Machine-learning estimates, not calculations

Q: What does surrogate HSE give for the Cl_{N}–Sc_{Ga} center in GaN (remark: shallow levels aren't counted)?
A: The (2+/0) transition level above the valence band is 3.01 eV.

Task: estimate the ML-predicted HSE result for the Cl_{C}–Pt_{Si} center in 4H-CSi in P6₃mc (remark: shallow levels aren't counted).
Answer: (2+/+) double donor level above the valence band 1.09 eV